Surrogate-model predictions

* MoP₂(010) [Cmc2₁] on top of Ru₄Si₃(001) [Pnma]: ML-r2SCAN+rVV10 separation work 2.81 J m⁻²
* Al(110) [Fm3̄m] on top of SrCl₂(111) [Fm3̄m]: ML-r2SCAN+rVV10 (remark: this method failed a lab check: work of separation) separation work 0.25 J m⁻²
* BaCl₂(100) [Pnma] on top of CdTe(100) [F4̄3m]: ML-r2SCAN+rVV10 separation work 0.45 J m⁻²
* P63/mmc ZrNi3(0001) on Pm-3m ScPt(111): ML-r2SCAN+rVV10 separation work 3.37 J m⁻²
* YSe(100) [Fm3̄m] on top of ScPt₃(110) [Pm3̄m]: ML-r2SCAN+rVV10 separation work 3.01 J m⁻²
* Ibam SiSe2(110) on F-43m TiPtGe(110): ML-r2SCAN+rVV10 separation work 0.87 J m⁻²
* Sn(100)/ZrO₂(1̄11) (baddeleyite structure) interface: ML-r2SCAN+rVV10 (remark: this method failed a lab check: a work of adhesion's change between two substrates) ideal work of separation (W_sep) 0.56 J m⁻²
* Ge(100) [Fd3̄m] on top of SiSe₂(010) [Ibam]: ML-r2SCAN+rVV10 separation work 0.3 J m⁻²
* I4/mmm TiAl3(001) on I4/mmm SnF4(001): ML-r2SCAN+rVV10 (remark: this method failed a lab check: work of separation) separation work 2.13 J m⁻²
* TiO₂(112) [I4₁/amd] on top of MgSc₂S₄(100) [Fd3̄m]: ML-r2SCAN+rVV10 separation work 1.17 J m⁻²
* Nb₃Si₂(110) [P4/mbm] on top of TmAu(110) [Pm3̄m]: ML-r2SCAN+rVV10 separation work 3.28 J m⁻²
* Hf₂S(0001) [P6₃/mmc] on top of TiO₂(101) [I4₁/amd]: ML-r2SCAN+rVV10 (remark: this method failed a lab check: work of separation) separation work 2.76 J m⁻²
* P63/mmc NiSb(10-10) on Pmc21 ScAlN2(100) [wurtzite (11-20)]: ML-r2SCAN+rVV10 (remark: this method failed a lab check: work of separation) separation work 0.87 J m⁻²
* SnTe(100) [Fm3̄m] on top of SiO₂(001) [P4₁2₁2]: ML-r2SCAN+rVV10 separation work 1.02 J m⁻²
* BaZnO₂(011̄2) [P3₁21] on top of BaSnO₃(100) [Pm3̄m]: ML-r2SCAN+rVV10 separation work 1.94 J m⁻²
* TiAlN₂(001) [P4/mmm] [rock salt (100)] on top of BiOI(001) [P4/nmm]: ML-r2SCAN+rVV10 (remark: this method failed a lab check: work of separation) separation work 0.97 J m⁻²
* Ba₂ZrO₄(001) [I4/mmm] on top of Rb₂HgO₂(001) [I4/mmm]: ML-r2SCAN+rVV10 separation work 0.89 J m⁻²
* P63mc MoN(11-20) on Fm-3m Co2FeSi(110): ML-r2SCAN+rVV10 separation work 3.78 J m⁻²
* Au(100) [Fm3̄m] on top of CsAu(110) [Pm3̄m]: ML-r2SCAN+rVV10 (remark: this method failed a lab check: work of separation) separation work 1.22 J m⁻²
* TiSi₂(001) [Cmcm] on top of MgMoO₄(110) [C2/m]: ML-r2SCAN+rVV10 (remark: this method failed a lab check: work of separation) separation work 0.59 J m⁻²
* Ir(111) [Fm3̄m] on top of Cd(101̄1) [P6₃/mmc]: ML-r2SCAN+rVV10 separation work 3.16 J m⁻²
* BaSi₂O₅(100) [Pnma] on top of GeSe(100) [Pnma]: ML-r2SCAN+rVV10 separation work 0.38 J m⁻²
* HfGe₂(001) [Cmcm] on top of PrPt₂(110) [Fd3̄m]: ML-r2SCAN+rVV10 separation work 2.96 J m⁻²
* CrB₄(001) [Pnnm] on top of CaSb₂O₆(101̄1) [P3̄1m]: ML-r2SCAN+rVV10 (remark: this method failed a lab check: work of separation) separation work 2.31 J m⁻²